Task: estimate the ML-r2SCAN result for La4Y3Ni2 [P2/m].
Answer: longitudinal sound velocity 3.17 km s⁻¹

Task: estimate the ML-r2SCAN+rVV10 result for trigonal magnesium aluminum selenide Mg2Al2Se5 [P-3m1].
Answer: longitudinal sound velocity 4.24 km s⁻¹

Q: What does ML-r2SCAN+U give for BiFe2LaO6 [R3]?
A: The longitudinal sound velocity is 5.69 km s⁻¹.

Q: What does ML-r2SCAN give for BaCa3Al8 [P3m1]?
A: The longitudinal sound velocity is 6.11 km s⁻¹.

Task: estimate the ML-r2SCAN result for orthorhombic strontium indium nitride Sr5In2N4 [Cmce].
Answer: longitudinal sound velocity 4.61 km s⁻¹

Q: What does ML-r2SCAN give for orthorhombic Ta11Fe intermetallic [Immm]?
A: The longitudinal sound velocity is 4.14 km s⁻¹.

Q: What does ML-r2SCAN give for rhombohedral MgNi2Ga3 intermetallic [R3m]?
A: The longitudinal sound velocity is 5.15 km s⁻¹.

Task: estimate the ML-r2SCAN result for CaMg2Ir [Cmcm].
Answer: longitudinal sound velocity 4.21 km s⁻¹

Q: What does ML-r2SCAN give for orthorhombic Ga5ON4 [Immm]?
A: The longitudinal sound velocity is 7.36 km s⁻¹.

Task: estimate the ML-r2SCAN+rVV10 result for C14H30CuN8O2S2 [P-1].
Answer: longitudinal sound velocity 3.74 km s⁻¹

Task: estimate the ML-r2SCAN result for GePd2AgB [P4/mmm].
Answer: longitudinal sound velocity 4.50 km s⁻¹

Q: What does ML-r2SCAN give for tetragonal Ti2MnZn2SiPd4 [P4/mmm]?
A: The longitudinal sound velocity is 5.06 km s⁻¹.

Q: What does ML-r2SCAN+rVV10 give for monoclinic Y4AsPTe2 [P2/m]?
A: The longitudinal sound velocity is 5.02 km s⁻¹.

Task: estimate the ML-r2SCAN result for trigonal manganese cerium oxide MnCe2O6 [P-31m].
Answer: longitudinal sound velocity 6.63 km s⁻¹

Q: What does ML-r2SCAN give for tetragonal GaPt5Zn4 intermetallic [P4/mmm]?
A: The longitudinal sound velocity is 4.35 km s⁻¹.

Q: What does ML-r2SCAN give for triclinic Rb2AgTeAsSe5 [P-1]?
A: The longitudinal sound velocity is 2.39 km s⁻¹.

Task: estimate the ML-r2SCAN result for triclinic Zn4Ga2Ge2Pd3Ru3 [P1].
Answer: longitudinal sound velocity 5.06 km s⁻¹

Task: estimate the ML-r2SCAN result for tetragonal Ta9Cu3Si2Rh5 [I4mm].
Answer: longitudinal sound velocity 4.96 km s⁻¹

Q: What does ML-r2SCAN give for Zn5Bi2 [C2/m]?
A: The longitudinal sound velocity is 2.95 km s⁻¹.

Q: What does ML-r2SCAN give for rhombohedral rubidium ytterbium oxide RbYbO2 [R-3m]?
A: The longitudinal sound velocity is 4.73 km s⁻¹.

Task: estimate the ML-r2SCAN+U result for triclinic strontium cobalt ruthenium oxide Sr2CoRuO6 [P-1].
Answer: longitudinal sound velocity 6.30 km s⁻¹

Task: estimate the ML-r2SCAN+rVV10 result for La5As4S [Immm].
Answer: longitudinal sound velocity 4.75 km s⁻¹

Q: What does ML-r2SCAN give for tetragonal CaCu2AuSn intermetallic [I4mm]?
A: The longitudinal sound velocity is 3.48 km s⁻¹.

Task: estimate the ML-r2SCAN+rVV10 result for MnAgTe3Se [C2/m].
Answer: longitudinal sound velocity 2.80 km s⁻¹

Task: estimate the ML-r2SCAN result for cubic titanium manganese nitride Ti6MnN [Pm-3].
Answer: longitudinal sound velocity 6.47 km s⁻¹

Task: estimate the ML-r2SCAN result for monoclinic CaZn11Al intermetallic [C2/m].
Answer: longitudinal sound velocity 4.86 km s⁻¹

Task: estimate the ML-r2SCAN result for tetragonal PuPt3Mn4 intermetallic [I-42m].
Answer: longitudinal sound velocity 3.89 km s⁻¹

Q: What does ML-r2SCAN give for monoclinic La3Au4Al2 intermetallic [C2/m]?
A: The longitudinal sound velocity is 3.36 km s⁻¹.

Q: What does ML-r2SCAN+U give for monoclinic LiVO(SeO4) [P21/c]?
A: The longitudinal sound velocity is 4.90 km s⁻¹.

Q: What does ML-r2SCAN give for cubic CaMg13 intermetallic [Fm-3c]?
A: The longitudinal sound velocity is 6.26 km s⁻¹.

Task: estimate the ML-r2SCAN result for orthorhombic Ba3Ca2Au3 intermetallic [Cmcm].
Answer: longitudinal sound velocity 2.42 km s⁻¹

Task: estimate the ML-r2SCAN result for triclinic V13Cu6Rh26 intermetallic [P-1].
Answer: longitudinal sound velocity 5.98 km s⁻¹